Estimates for ideal, clean interfaces

At the surrogate r2SCAN+rVV10 level, the cubic ZrMo2(110)/monoclinic ScTaO4(110) interface (remark: this method failed a lab check: work of separation) shows an ideal work of separation of 2.46 J m⁻².
At the surrogate r2SCAN+rVV10 level, the cubic PtIn2(111)/cubic Na2Te(111) interface (remark: this method failed a lab check: work of separation) shows an ideal work of separation of 0.47 J m⁻².
At the surrogate r2SCAN+rVV10 level, I4/mcm CoSn2(101) on P6322 Ni3N(10-11) shows an ideal work of separation of 3.45 J m⁻².
At the surrogate r2SCAN+rVV10 level, the hexagonal La(0001)/cubic RuTe2(110) interface (remark: this method failed a lab check: work of separation) shows an ideal work of separation of 2.75 J m⁻².
According to surrogate r2SCAN+rVV10, P63/mcm Y5Si3(10-10) on P63/mmc Nb2GaC(0001) has an ideal work of separation of 3.77 J m⁻².
At the surrogate r2SCAN+rVV10 level, Pnma LaYO3(110) on F-43m InP(110) shows an ideal work of separation of 0.9 J m⁻².
According to surrogate r2SCAN+rVV10, the cubic ScRh3(100)/cubic LuS(100) interface has an ideal work of separation of 3.45 J m⁻².
At the surrogate r2SCAN+rVV10 level, the hexagonal ScB2(10-11)/cubic Ge(111) interface (remark: this method failed a lab check: work of separation) shows an ideal work of separation of 2.17 J m⁻².
At the surrogate r2SCAN+rVV10 level, Fm-3m Ag(111) on Pm-3m YbIn(111) shows an ideal work of separation of 2.01 J m⁻².
According to surrogate r2SCAN+rVV10, Pmmn CuTe(001) on P-3m1 Er2O2Se(0001) (remark: this method failed a lab check: work of separation) has an ideal work of separation of 0.3 J m⁻².
At the surrogate r2SCAN+rVV10 level, the hexagonal Re(0001)/orthorhombic SrNbO3(010) interface shows an ideal work of separation of 2.64 J m⁻².
According to surrogate r2SCAN+rVV10, the hexagonal YSi2(10-10)/hexagonal CrSb(10-10) interface has an ideal work of separation of 1.5 J m⁻².
At the surrogate r2SCAN+rVV10 level, C2/c SrSiO3(10-1) on Cmc21 Ag2GeS3(100) shows an ideal work of separation of 0.46 J m⁻².
At the surrogate r2SCAN+rVV10 level, the tetragonal MgGeP2(001)/tetragonal PbTiO3(100) interface shows an ideal work of separation of 1.22 J m⁻².
According to surrogate r2SCAN+rVV10, P63/mmc Tl(10-11) on I41/amd Sn(100) has an ideal work of separation of 0.88 J m⁻².
According to surrogate r2SCAN+rVV10, the cubic YbIn(111)/hexagonal La(0001) interface has an ideal work of separation of 2.09 J m⁻².